Estimates, from a fitted model

# ML-estimated heat of formation [eV/atom]; ML-estimated volume per atom V₀ [Å³]; ML-estimated Young's modulus [GPa]; ML-estimated total thermal conductivity [W/m·K]
K3Si13, -0.09 21.3 110 19.0
CaHF (calcium hydride fluoride), -2.46 13.22 100 4.96
EuBr3, -2.03 30.1 29 1.14
Ag2.13Cu0.87Pd0.02N, 0.36 15.89 78 2.27
SnSe2Cl12, -0.63 28.9 13 0.80
Er2Ta2Ga2O11, -3.13 11.82 210 2.41
PrGa6 (#125), -0.38 19.89 90 19.8
Sr11Zr2In2N12, -1.01 18.68 110 1.64
GeZnNi2, -0.33 12.00 110 35.6
Eu5Ga3, -0.50 31.2 41 1.32
Na7AsSe5, -1.01 25.1 30 0.83
ErF6V, -3.73 16.54 74 2.73
Sm3FeO6, -3.28 14.02 160 3.18
Rb2ReH9, -0.24 13.66 19 1.65
YNb, 0.02 24.2 78 22.1
Sc5Ge3, -0.96 20.0 160 3.56